Estimates for ideal, clean interfaces

Within ML-r²SCAN+rVV10, I4/mcm Mo2B(001) on I-42m Cu2ZnGeS4(001) (remark: this method failed a lab check: work of separation) is found to have a work of separation per unit area of 2.73 J/m2.

Within ML-r²SCAN+rVV10, NbBO<sub>4</sub>(110) [I4<sub>1</sub>/amd] deposited on MnPS<sub>3</sub>(001) [C2/m] is found to have a work of separation per unit area of 0.21 J/m2.

Within ML-r²SCAN+rVV10, YSi(010) [Cmcm] deposited on Hf<sub>5</sub>Te<sub>4</sub>(110) [I4/m] is found to have a work of separation per unit area of 1.21 J/m2.

Within ML-r²SCAN+rVV10, Cmcm CaTi2O4(001) on P4/mmm TiAlN2(001) [rock salt (100)] is found to have a work of separation per unit area of 2.22 J/m2.